Estimated by a model fitted to DFT

At the surrogate r2SCAN+rVV10 level, Im-3m Cr(100) on P42/mnm TiO2(100) (remark: this method failed a lab check: work of separation) shows an interfacial work of separation of 1.76 J m-2.

At the surrogate r2SCAN+rVV10 level, the delafossite PtCoO₂(11-20)/trigonal Ti₆O(0001) interface shows an interfacial work of separation of 5.03 J m-2.

According to surrogate r2SCAN+rVV10, Cu₃Au(111) in contact with Ti-terminated PbTiO₃(100) (remark: this method failed a lab check: a work of adhesion's change between two substrates) has an interfacial work of separation of 0.98 J m-2.

At the surrogate r2SCAN+rVV10 level, the orthorhombic Ru₅Si₃(010)/hexagonal Pr(0001) interface shows an interfacial work of separation of 3.68 J m-2.